Estimates for ideal, clean interfaces

Compound & Theory & Remark & Result \\
\hline
orthorhombic CaBr$_2$(100) with a monoclinic HgCdO$_2$(11$\bar{1}$) overlayer & ML-predicted r2SCAN+rVV10 & - & separation work 0.53 J/m2 \\
cubic KHgF$_3$(110) with a hexagonal Ti(0001) overlayer & ML-predicted r2SCAN+rVV10 & this method failed a lab check: work of separation & separation work 4.79 J/m2 \\
Cmcm Nb2B3(010) on Pmmn Ag3Sn(001) & ML-predicted r2SCAN+rVV10 & - & separation work 3.03 J/m2 \\
Ce(001) on Ti-ended Ti2GaC(0001) (211 MAX structure) & ML-predicted r2SCAN+rVV10 & this method has passed no lab check, and failed one on pairs that react & ideal work of separation (W$_{sep}$) 2.97 J/m2 \\
orthorhombic YBO$_3$(100) with a tetragonal Ta$_3$B$_2$(110) overlayer & ML-predicted r2SCAN+rVV10 & this method failed a lab check: work of separation & separation work 1.82 J/m2 \\
tetragonal Ta$_2$Se(001) with a cubic Mo$_3$Ga(110) overlayer & ML-predicted r2SCAN+rVV10 & - & separation work 1.72 J/m2 \\
monoclinic ZrTe$_3$(001) with a bcc Nb(110) overlayer & ML-predicted r2SCAN+rVV10 & - & separation work 2.02 J/m2 \\
orthorhombic LaFeO$_3$(110) with a β-Ta$_2$N(0001) overlayer & ML-predicted r2SCAN+rVV10 & this method failed a lab check: work of separation & separation work 2.74 J/m2 \\
trigonal Se(10$\bar{1}$0) with a cubic Rb$_2$TeCl$_6$(100) overlayer & ML-predicted r2SCAN+rVV10 & - & separation work 0.17 J/m2 \\
orthorhombic YF$_3$(010) with a WC-type MoP(10$\bar{1}$0) overlayer & ML-predicted r2SCAN+rVV10 & this method failed a lab check: work of separation & separation work 0.31 J/m2 \\
trigonal BaSb$_2$O$_6$(10$\bar{1}$1) with a monoclinic Y$_2$MoO$_6$(010) overlayer & ML-predicted r2SCAN+rVV10 & - & separation work 1.49 J/m2 \\
cubic LaPb$_3$(100) with an orthorhombic ZrGe$_2$(010) overlayer & ML-predicted r2SCAN+rVV10 & - & separation work 2 J/m2 \\
rhombohedral Ga$_2$O$_3$(01$\bar{1}$2) with a tetragonal TlAlF$_4$(001) overlayer & ML-predicted r2SCAN+rVV10 & - & separation work 0.52 J/m2 \\
hexagonal MoSe$_2$(0001) with a tetragonal NbAs(001) overlayer & ML-predicted r2SCAN+rVV10 & this method failed a lab check: work of separation & separation work 1.83 J/m2 \\
orthorhombic Nb$_5$B$_6$(010) with a hexagonal NbAu$_2$(10$\bar{1}$0) overlayer & ML-predicted r2SCAN+rVV10 & - & separation work 4.57 J/m2 \\
cubic MgTe$_2$(110) with a B20 PdGa(110) overlayer & ML-predicted r2SCAN+rVV10 & this method failed a lab check: work of separation & separation work 1.53 J/m2 \\